Surrogate-model predictions

Bi at a substitutional site paired with vanadium in an interstitial position in c-Si was studied in ML-estimated HSE, where its pairing energy for Bi_Si⁺ + vanadiumᵢ⁺ → (Bi_Si-vanadiumᵢ)²⁺ (positive means attraction) equals -0.15 eV.
A Hf_Ga-Liᵢ pair in wurtzite GaN was studied in ML-estimated HSE, where its pairing energy for Hf_Ga⁺ + Liᵢ⁺ → (Hf_Ga-Liᵢ)²⁺ (positive means attraction) equals -0.39 eV.
Within ML-HSE, an As_In-Ta_In pair in bixbyite In₂O₃ (remark: shallow levels aren't counted) is found to have a (4+/2+) transition level above the valence band of 1.61 eV.
A Mg_Ga-Liᵢ pair in InGaZnO₄ (P2/m, No. 10) (alloy in an ordered configuration) was studied in ML-predicted HSE, where its pairing energy for Mg_Ga⁻ + Liᵢ⁺ → (Mg_Ga-Liᵢ)⁰ (positive means attraction) equals 0.49 eV.
Within surrogate HSE, a Ta_Sn-V_Sn pair in romarchite (SnO) is found to have a pairing energy for Ta_Sn⁺ + V_Sn²⁻ → (Ta_Sn-V_Sn)⁻ (positive means attraction) of 0.69 eV.
A Te_O-Zr_Si pair in α-quartz SiO₂ (P3₂21, No. 154) was studied in estimated HSE, where its pairing energy for neutral pair from neutral constituents (positive means attraction) equals 0.49 eV.
An Al_C-Ti_Si pair in 4H-SiC (P6₃mc, No. 186) was studied in estimated HSE, where its pairing energy for Al_C²⁺ + Ti_Si⁰ → (Al_C-Ti_Si)²⁺ (positive means attraction) equals 0.73 eV.
Within estimated HSE, a C_Y-Li_Y pair in cubic Y₂O₃ (remark: shallow levels aren't counted) is found to have a (0/-) acceptor level above the valence band of 1.49 eV.
A Ca_Ti-Na_Ti pair in anatase (TiO₂) was studied in surrogate HSE (remark: shallow levels aren't counted), where its (-/3-) transition level above the valence band equals 1.5 eV.
Within surrogate HSE, a Mo_Zn-Na_Zn pair in B4 ZnO is found to have a pairing energy for E_F at midgap (positive means attraction) of 1.01 eV.
B on Ge's site next to Ba on Ge's site in zinc-blende SiGe (F-43m) (an ordered alloy) was studied in ML-estimated HSE (remark: shallow levels aren't counted), where its (+/0) donor level above the valence band equals 0.28 eV.
C on O's site next to Ge on Hf's site in HfSiO4 (I41/amd) was studied in ML-predicted HSE, where its pairing energy for C_O⁻ + Ge_Hf⁰ → (C_O-Ge_Hf)⁻ (positive means attraction) equals 1.44 eV.
Within ML-estimated HSE, a Zn_Ga-Cuᵢ pair in CuAu-I ordered In₀.₅Ga₀.₅As (P4̄m2, No. 115) (alloy in an ordered configuration) is found to have a pairing energy for Zn_Ga⁻ + Cuᵢ⁺ → (Zn_Ga-Cuᵢ)⁰ (positive means attraction) of 0.46 eV.
A Ti_Sn-V_O pair in rutile SnO₂ was studied in estimated HSE, where its pairing energy for Ti_Sn⁰ + V_O⁺ → (Ti_Sn-V_O)⁺ (positive means attraction) equals 0.26 eV.
Within estimated HSE, an Al_Hf-Li_Hf pair in HfO₂ (Pca2₁, No. 29) is found to have a pairing energy for neutral pair from neutral constituents (positive means attraction) of 1.37 eV.
Within ML-estimated r²SCAN, diffusion of interstitial Re in zincblende BN (charge state +3) is found to have a migration barrier of 2.53 eV.
Within ML-estimated r²SCAN, migration of the Br_Co–V_Co pair in fluorite-type CoSi₂ is found to have a migration barrier of 2.71 eV.
Within ML-predicted HSE, a Re_Al-Zn_Al pair in α-Al₂O₃ (R3̄c, No. 167) is found to have a pairing energy for neutral pair from neutral constituents (positive means attraction) of 4.28 eV.
Within estimated HSE, a Fe_Zr-Clᵢ pair in monoclinic ZrO₂ is found to have a pairing energy for E_F at the CBM (positive means attraction) of 0.21 eV.
Within ML-predicted HSE, an As_O-F_O pair in monoclinic Ga₂O₃ is found to have a pairing energy for neutral pair from neutral constituents (positive means attraction) of 2.27 eV.
A S_As-Ti_Ga pair in zincblende GaAs was studied in ML-estimated HSE, where its pairing energy for S_As⁺ + Ti_Ga⁺ → (S_As-Ti_Ga)²⁺ (positive means attraction) equals -0.37 eV.
Within surrogate HSE, an As_P-V_P pair in cubic InP (F4̄3m, No. 216) (remark: shallow levels aren't counted) is found to have a (3+/+) transition level above the valence band of 0.21 eV.
Within ML-predicted HSE, diffusion of interstitial La in orthorhombic YF₃ (charge state +3) is found to have a migration barrier of 1.97 eV.
Within ML-HSE, Pd migration by the interstitial mechanism in LaAlO3 (R-3c) (rhombohedral, charge +2) is found to have a migration barrier of 2.33 eV.
N on O's site next to a vacancy of Be in wurtzite BeO (P63mc) was studied in ML-HSE, where its pairing energy for N_O²⁺ + V_Be⁺ → (N_O-V_Be)³⁺ (positive means attraction) equals 4.54 eV.
Ge migration by the interstitial mechanism in WS2 (P63/mmc) (bulk 2H, charge +2) was studied in ML-estimated r²SCAN, where its migration barrier equals 1.27 eV.
Within surrogate HSE, Cl on As's site next to Hf on Al's site in zinc-blende AlAs (F-43m) (remark: shallow levels aren't counted) is found to have a (0/-) acceptor level above the valence band of 2 eV.
A V_O-Crᵢ pair in MgO (Fm3̄m, No. 225) was studied in surrogate HSE, where its pairing energy for V_O⁰ + Crᵢ⁺ → (V_O-Crᵢ)⁺ (positive means attraction) equals 1.16 eV.
An As_N-Sc_Al pair in wurtzite AlN was studied in estimated HSE (remark: shallow levels aren't counted), where its (+/0) donor level above the valence band equals 1.46 eV.
Migration of the Ru_N–V_N pair in rocksalt ZrN was studied in ML-estimated r²SCAN, where its migration barrier equals 4.31 eV.
A Ti_Zr-Y_Zr pair in ordered Hf₀.₅Zr₀.₅O₂ (Pc, No. 7) (alloy in an ordered configuration) was studied in ML-HSE, where its pairing energy for Ti_Zr²⁻ + Y_Zr⁻ → (Ti_Zr-Y_Zr)³⁻ (positive means attraction) equals -0.28 eV.
A C_Si-S_N pair in β-Si₃N₄ was studied in surrogate HSE, where its pairing energy for C_Si²⁻ + S_N⁺ → (C_Si-S_N)⁻ (positive means attraction) equals 3.85 eV.